Surrogate-model predictions

With ML-estimated r2SCAN+rVV10, we obtain for Ca₄As₂O(001)/BeO(11-20) a work of separation W_sep of 0.5 J/m².
With ML-estimated r2SCAN+rVV10, we obtain for Al(111)/SiO₂(100) (I-42d) (remark: this method failed a lab check: work of separation) a work of separation W_sep of 1.9 J/m².
With ML-estimated r2SCAN+rVV10, we obtain for Nb₃Au(100)/Ti₂GaN(0001) a work of separation W_sep of 4.7 J/m².
Calculations on YPt₂(111)/Lu(0001) with ML-estimated r2SCAN+rVV10 yield a work of separation W_sep of 4.2 J/m².
With ML-estimated r2SCAN+rVV10, we obtain for AlAs(110)/LaScO₃(001) a work of separation W_sep of 2 J/m².
With ML-estimated r2SCAN+rVV10, we obtain for HfW₂(100)/BaAu₂P₄(001) (remark: this method failed a lab check: work of separation) a work of separation W_sep of 4.4 J/m².
With ML-estimated r2SCAN+rVV10, we obtain for Ac(111)/IrGe₄(0001) a work of separation W_sep of 2.6 J/m².
Calculations on Rh₂P(111)/Hf₂Ge(112) with ML-estimated r2SCAN+rVV10 yield a work of separation W_sep of 3.9 J/m².
With ML-estimated r2SCAN+rVV10, we obtain for HfPdSn(110)/MoO₃(100) a work of separation W_sep of 2 J/m².
With ML-estimated r2SCAN+rVV10, we obtain for MoP₂(010)/RuAs₂(010) (remark: this method failed a lab check: work of separation) a work of separation W_sep of 1.5 J/m².
Calculations on ZnSnAs₂(100)/AlAs(110) with ML-estimated r2SCAN+rVV10 yield a work of separation W_sep of 1.1 J/m².
Calculations on Os(10-11)/TiSb₂(110) with ML-estimated r2SCAN+rVV10 yield a work of separation W_sep of 4.3 J/m².
With ML-estimated r2SCAN+rVV10, we obtain for Co₂FeAl(100)/TaO₂(110) a work of separation W_sep of 2.2 J/m².
Calculations on MoSe₂(0001)/TiS₂(0001) with ML-estimated r2SCAN+rVV10 yield a work of separation W_sep of 0.4 J/m².
Calculations on ZrTe(10-10)/Nb₂B₃(111) with ML-estimated r2SCAN+rVV10 yield a work of separation W_sep of 1.1 J/m².
With ML-estimated r2SCAN+rVV10, we obtain for LuIr₂(111)/PdSb₂(111) a work of separation W_sep of 2.9 J/m².
Calculations on Nb₃Ge(110)/BaTe(100) with ML-estimated r2SCAN+rVV10 (remark: this method failed a lab check: work of separation) yield a work of separation W_sep of 1.1 J/m².
Calculations on P6/mmm YCu5(11-21) on P6/mmm NbB2(10-11) with ML-estimated r2SCAN+rVV10 yield a work of separation W_sep of 3.2 J/m².
Calculations on the Re(0001)–rutile-type TiO₂(100) interface with ML-estimated r2SCAN+rVV10 (remark: this method failed a lab check: a work of adhesion's change between two substrates) yield a work of separation W_sep of 1.4 J/m².
With ML-estimated r2SCAN+rVV10, we obtain for V(110)/Mg(10-11) a work of separation W_sep of 2.6 J/m².
Calculations on the CuAu(101)–La₂O₃(0001) interface with ML-estimated r2SCAN+rVV10 (remark: this method failed a lab check: a work of adhesion's change between two substrates) yield a work of separation W_sep of 0.8 J/m².
With ML-estimated r2SCAN+rVV10, we obtain for the Au(001)–Sr-terminated SrHfO₃(101) interface (remark: this method failed a lab check: a work of adhesion's change between two substrates) a work of separation W_sep of 1 J/m².
With ML-estimated r2SCAN+rVV10, we obtain for Hf₂Si(101)/Ca₃Ti₂O₇(110) (remark: this method failed a lab check: work of separation) a work of separation W_sep of 1.7 J/m².
With ML-estimated r2SCAN+rVV10, we obtain for Hf(0001)/orthorhombic SrZrO₃(001) (remark: this method failed a lab check: work of separation) a work of separation W_sep of 2.5 J/m².
Calculations on NiAl(110)/TaN(10-10) (P-6m2) with ML-estimated r2SCAN+rVV10 yield a work of separation W_sep of 2 J/m².
Calculations on Mo₂N(101)/BaAu₂P₄(001) with ML-estimated r2SCAN+rVV10 (remark: this method failed a lab check: work of separation) yield a work of separation W_sep of 3.7 J/m².
With ML-estimated r2SCAN+rVV10, we obtain for CrB(010)/Ta₅B₆(010) a work of separation W_sep of 6 J/m².
Calculations on Fm-3m Ni(111) on C2/m Ni3Sn4(001) with ML-estimated r2SCAN+rVV10 yield a work of separation W_sep of 3.2 J/m².
With ML-estimated r2SCAN+rVV10, we obtain for Sn(101)/NiSb(0001) a work of separation W_sep of 2.7 J/m².
Calculations on P-3m1 PtTe2(0001) on I4/mmm Sr4As2O(001) with ML-estimated r2SCAN+rVV10 (remark: this method failed a lab check: work of separation) yield a work of separation W_sep of 0.6 J/m².
Calculations on Pm-3m SmRh(111) on P-3m1 Ti2O(10-10) with ML-estimated r2SCAN+rVV10 yield a work of separation W_sep of 4 J/m².
With ML-estimated r2SCAN+rVV10, we obtain for CoAl(110)/CoGe(100) a work of separation W_sep of 3 J/m².